{"formula": "GaSb with a BO1.71Sn0.19 overlayer", "xc": "ML-r2SCAN with hybrid band edges", "remark": "a learned potential made the glass; this method failed a lab check", "electron injection barrier [eV]": 2.63}
{"formula": "BeCN2", "sg": "I-4m2, no. 119", "case": "native nitrogen interstitial", "xc": "ML-HSE", "remark": "further charges may be stable", "(0/1-) defect level above the top of the valence band [eV]": 1.97}
{"formula": "MgGe2Se3", "sg": "Cc, no. 9", "xc": "ML-r²SCAN", "incompressibility [GPa]": 33.1}
{"formula": "Ta0.5Al0.34Hf0.16O2.08 glass", "xc": "ML-r2SCAN+rVV10", "remark": "a learned potential made the glass", "ΔE_f [eV per atom]": -3.19}
{"formula": "Ac3SiO2", "sg": "Pmma", "case": "(013) surface", "xc": "ML-r²SCAN", "vacuum work function [eV]": 2.39}
{"formula": "Sc2Ni9Cu", "sg": "P4/mmm, no. 123", "xc": "ML-r²SCAN", "formation energy from the elements [eV per atom]": -0.22}
{"formula": "Ge(111) with a Zr overlayer", "xc": "ML-r²SCAN", "interface energy [J/m2]": -2.09}
{"formula": "Cr2InGa3F8", "sg": "P2/m", "xc": "ML-r2SCAN+U", "formation energy from the elements [eV per atom]": -2.17}
{"formula": "AlN(0001) with a Ca5Sb3 overlayer", "xc": "ML-r2SCAN with HSE06 band edges", "remark": "this method failed a lab check", "n-type SBH [eV]": 1.70}
{"formula": "Bi2Te3(0001)/Li2S(110)", "xc": "ML-r2SCAN+rVV10 with HSE06 band edges", "valence-band offset (film minus the substrate) [eV]": 0.70}
{"formula": "MgLa2Si2Te2", "sg": "R-3m, no. 166", "xc": "ML-r²SCAN", "shear elastic modulus [GPa]": 26.8}
{"formula": "IrO2(101) on an AlN(11-20) substrate", "xc": "ML-r2SCAN+rVV10 with HSE06 band edges", "remark": "this method failed a lab check", "n-type SBH [eV]": 3.56}
{"formula": "amorphous Lu70Cu30 oxynitride with 57% N", "xc": "ML-r2SCAN+rVV10", "remark": "a learned potential made the glass", "ΔE_f [eV per atom]": -2.06}
{"formula": "KGaBr4", "sg": "Pnna", "xc": "ML-r2SCAN+rVV10", "remark": "without LO-TO splitting", "highest Γ-point phonon frequency [cm^-1]": 282}
{"formula": "As4S3 (tetraarsenic trisulfide)", "sg": "R-3m, no. 166", "case": "(11-23) slab", "xc": "ML-r2SCAN+rVV10", "vacuum work function [eV]": 4.75}
{"formula": "β-Al1.25Ga0.75O3/β-Al0.75Ga1.25O3 on β-AlGaO3(001)", "xc": "an ML model of a dielectric-dependent hybrid + SOC", "remark": "this method failed a lab check", "valence-band offset (first layer minus the second layer) [eV]": -0.14}